Surrogate-model predictions

LiPb(01-12) (R-3m)/TiC(100) (Fm-3m) junction by surrogate r2SCAN+rVV10 => work of interfacial separation 1.3 J/m²
VP(10-10) (P63/mmc)/In2Si2O7(110) (C2/m) junction by surrogate r2SCAN+rVV10 (remark: this method failed a lab check: work of separation) => work of interfacial separation 1 J/m²
FeAl6(100) (Cmcm)/NiMnSb(100) (F-43m) junction by surrogate r2SCAN+rVV10 => work of interfacial separation 3 J/m²
CoPt(101) (P4/mmm)/TaN(10-11) (P-6m2) junction by surrogate r2SCAN+rVV10 => work of interfacial separation 4.4 J/m²
Ru5Si3(110) (Pbam)/SnTe(110) (Fm-3m) junction by surrogate r2SCAN+rVV10 (remark: this method failed a lab check: work of separation) => work of interfacial separation 2.3 J/m²
Pd4S(100) (P-421c)/Bi2O3(010) (P21/c) junction by surrogate r2SCAN+rVV10 (remark: this method failed a lab check: work of separation) => work of interfacial separation 1.1 J/m²
SrO2(001) (I4/mmm)/YTaO4(001) (P2/c) junction by surrogate r2SCAN+rVV10 => work of interfacial separation 0.6 J/m²
MoS2(0001) (R3m)/InSb(100) (F-43m) junction by surrogate r2SCAN+rVV10 => work of interfacial separation 0.3 J/m²
P-3m1 HfSe2(0001) on F-43m CdTe(110) by surrogate r2SCAN+rVV10 => work of interfacial separation 0.2 J/m²
Zr2Si(001) (I4/mcm)/TaAs2(20-1) (C2/m) junction by surrogate r2SCAN+rVV10 => work of interfacial separation 3.6 J/m²
I-42m NiSi3P4(100) on Fm-3m LaN(100) by surrogate r2SCAN+rVV10 => work of interfacial separation 1.6 J/m²
Cr5B3(001) (I4/mcm)/BaWO4(001) (I41/a) junction by surrogate r2SCAN+rVV10 (remark: this method failed a lab check: work of separation) => work of interfacial separation 1.9 J/m²